ML estimates.

With ML-hybrid DFT (HSE06), we obtain for CuO$_{11}$PRuV$_{2}$ [No. 2] an estimated energy gap of 1.30 eV.
Calculations on C$_{8}$Cl$_{9}$NO$_{4}$S [No. 2] with ML-hybrid DFT (HSE06) yield an estimated energy gap of 3.29 eV.
Calculations on Hf3GaPd3Ge4 [Pm] with ML-hybrid DFT (HSE06) yield an estimated energy gap of 0.00 eV.
Calculations on FMgNaS [No. 62] with ML-hybrid DFT (HSE06) yield an estimated energy gap of 4.34 eV.
Calculations on AsCoSn [No. 31] with ML-hybrid DFT (HSE06) yield an estimated energy gap of 0.00 eV.
Calculations on MoN$_{4}$W [No. 51] with ML-hybrid DFT (HSE06) yield an estimated energy gap of 0.90 eV.
Calculations on As$_{4}$CaCd$_{2}$Rb$_{4}$Zn [No. 2] with ML-hybrid DFT (HSE06) yield an estimated energy gap of 1.13 eV.
Calculations on O$_{9}$Si$_{2}$Sr$_{3}$Zr [No. 14] with ML-hybrid DFT (HSE06) yield an estimated energy gap of 6.27 eV.
With ML-G0W0 with spin-orbit coupling, we obtain for CsHg₂AlTe₄ [No. 24] an estimated energy gap of 1.84 eV.
With ML-hybrid DFT (HSE06), we obtain for Cl$_{4}$CsF [No. 12] an estimated energy gap of 3.69 eV.
With ML-hybrid DFT (HSE06), we obtain for NbO$_{6}$ScSn [No. 102] an estimated energy gap of 3.90 eV.
With ML-hybrid DFT (HSE06), we obtain for Cl$_{8}$K$_{3}$Na$_{3}$Pb [No. 62] an estimated energy gap of 5.25 eV.